Machine-learning estimates, not calculations

Formula  Functional  Remark  Work per unit area to separate the interface into two free surfaces [J/m^2]
cubic Ag₂O (110)/spinel Ag₂MoO₄ (111) interface  ML-estimated r2SCAN+rVV10  -  1.01
Pnma BaI2(001) on P-3m1 Pr2O2S(0001)  ML-estimated r2SCAN+rVV10  -  0.39
P213 RhSi(111) on P-3m1 SnSe2(0001)  ML-estimated r2SCAN+rVV10  this method failed a lab check: work of separation  1.6
D8m V₅Si₃ (100)/cubic ScAuSn (100) interface  ML-estimated r2SCAN+rVV10  this method failed a lab check: work of separation  2.65